At the ML-r2SCAN level, SnK$_{2}$P$_{4}$O$_{12}$ in #82 shows an effective mass of a hole (m*$_{h}$) of 5 m_e. According to ML-r²SCAN+rVV10, C$_{28}$H$_{24}$N$_{2}$O$_{4}$Se$_{2}$ in #2 has an effective mass of a hole (m*$_{h}$) of 7 m_e. At the ML-r²SCAN+rVV10 level, Ba$_{6}$Te$_{5}$O in #12 shows an effective mass of a hole (m*$_{h}$) of 0.8 m_e. According to ML-r²SCAN+rVV10, Re$_{2}$Cr$_{5}$Sc$_{4}$O$_{28}$ in #1 has an effective mass of a hole (m*$_{h}$) of 17 m_e. At the ML-r2SCAN level, Al$_{7}$Ga$_{9}$O$_{24}$ in #1 shows an effective mass of a hole (m*$_{h}$) of 8 m_e. According to ML-r²SCAN+U, Ge$_{2}$TiO$_{6}$ in #2 has an effective mass of a hole (m*$_{h}$) of 5 m_e. According to ML-HSE06 with spin-orbit coupling where it matters, averaged at 300 K, over all directions, Be$_{4}$Mg$_{3}$Te$_{7}$ in #4 (carriers: holes) has an average effective mass of holes with the HSE06 hybrid functional of 0.6 m_e. At the ML-r²SCAN+rVV10 level, Li3(TeO3)(OH) in P21/m shows an effective mass of a hole (m*$_{h}$) of 3 m_e.